According to ML-r2SCAN meta-GGA, La2NiRu in Fm-3m has a shear modulus of 20.7 GPa.
At the ML-r2SCAN with HSE06 band edges level, the Cu3Se2/H-terminated diamond (001) contact (remark: this method failed a lab check) shows an n-type SBH of 4.91 eV.
According to ML-HSE06 hybrid DFT, S(Ca) in Ca2MgS3 in Pnma, orthorhombic (remark: further charges may be stable) has a transition level ε(+/0) measured from the VBM of 0.80 eV.
At the ML-r2SCAN+rVV10 level, RbPbIF2 in P4/mbm, tetragonal shows a mh of 0.70 m_e.
At the ML-r2SCAN+rVV10 level, Ba2Zn2GaP4Se13 in P21 shows a lattice contribution to the thermal conductivity at 300 K (directional average, single isotope per element, r2SCAN + BTE) of 0.58 W/(m K).
At the ML-r2SCAN with HSE06 band edges level, the PtGe2/GaAs (001) contact (remark: this method failed a lab check) shows an n-type SBH of 0.82 eV.
At the ML-HSE06 hybrid DFT level, RbTl7Ge8Br3Cl21 in P2_1/m, monoclinic shows a high-frequency dielectric constant of 4.07.
According to ML-r2SCAN meta-GGA, the amorphous ZrO2/SiTi interface (remark: a learned potential made the glass) has an ideal work of separation with unrelaxed surfaces of 2.39 J/m^2.
At the ML-r2SCAN+rVV10 with HSE06 band edges level, a film of Tl (0001) on TiO2-terminated BaTiO3 (001) (cubic perovskite structure) shows an n-type SBH of -0.03 eV.
At the ML-r2SCAN meta-GGA level, Nb2Fe10RhAu in Fmmm, orthorhombic shows a ΔEf of -0.02 eV atom⁻¹.
At the ML-r2SCAN+rVV10 level, a film of Ru (0001) on B-terminated AlB2 (0001) (aluminium diboride structure) (remark: this method failed a lab check) shows a work of separation (WoS) of 4.66 J/m^2.
According to ML-r2SCAN with HSE06 band edges, N(O) in ScAsO4 in I4_1/amd, tetragonal (remark: further charges may be stable) has a transition level ε(0/−) measured from the VBM of 2.65 eV.